Q: What does ML-r2SCAN meta-GGA give for Y2AlSi (Amm2)?
A: The plasma frequency is 3.09 eV.

Task: estimate the ML-r2SCAN, from the Fermi surface result for Ba3Sr2Ca2In4 (P-3m1, #164).
Answer: directionally averaged Drude plasma energy 1.69 eV

Q: What does ML-r2SCAN meta-GGA give for Zr4Ti2Al2In (Pmma, #51)?
A: The plasma frequency is 2.18 eV.

Task: estimate the ML-r2SCAN meta-GGA result for Er2Au5Sn3 (Cmc2_1, #36).
Answer: plasma frequency 2.99 eV

Q: What does ML-r2SCAN meta-GGA give for Pa3Ti12WN4 (P-6m2)?
A: The plasma frequency is 2.22 eV.

Task: estimate the ML-r2SCAN meta-GGA result for Y5Zr3N8 (R-3m).
Answer: plasma frequency 5.57 eV

Task: estimate the ML-r2SCAN meta-GGA result for Zr2CoCu (P2_1/m, #11).
Answer: plasma frequency 2.46 eV

Q: What does ML-r2SCAN meta-GGA give for Sc5Mg2 (I4/mmm)?
A: The plasma frequency is 2.29 eV.

Q: What does ML-r2SCAN meta-GGA give for Ca7Zn5InGa35Ni2Au14 (C2/m, #12)?
A: The plasma frequency is 3.97 eV.

Q: What does ML-r2SCAN+rVV10 give for Yb4As3 (Pmm2, #25)?
A: The plasma frequency is 0.89 eV.

Q: What does ML-r2SCAN meta-GGA give for Np2Pd7Pt7 (P2, #3)?
A: The plasma frequency is 2.80 eV.

Q: What does ML-r2SCAN meta-GGA give for Nb4Ru3Ir (Pmmm, #47)?
A: The plasma frequency is 5.55 eV.

Q: What does ML-r2SCAN meta-GGA give for La3AuPd (P-31m, #162)?
A: The plasma frequency is 2.69 eV.

Task: estimate the ML-r2SCAN meta-GGA result for Tb2YN (P-3m1, #164).
Answer: plasma frequency 2.38 eV

Q: What does ML-r2SCAN meta-GGA give for Cu6Ga8Pd (P-31m, #162)?
A: The plasma frequency is 6.48 eV.

Q: What does ML-r2SCAN meta-GGA give for Zr4AlIr3Au2 (Cmcm, #63)?
A: The plasma frequency is 3.05 eV.